At the ML-DFT-HSE06 level, Cl at the O position in SnO2 in P4_2/mnm (remark: further charges may be stable) shows a charge-state transition level (+/0) referenced to the VBM of 2.8 eV.
According to ML-r2SCAN+rVV10, cubic zirconium nitride (100) with a cubic sodium(110) overlayer (remark: this method failed a lab check) has a work of separation of 0.6 J/m^2.
According to ML-DFT-r2SCAN, MnMoW2O in I4/mmm has a formation energy from the elements of -0.5 eV per atom.
At the ML-r2SCAN+rVV10 level, Ba4Sb2Pd in P-6 (remark: without LO-TO splitting) shows a highest phonon wavenumber at q = 0 (without LO–TO splitting) of 130 cm⁻¹.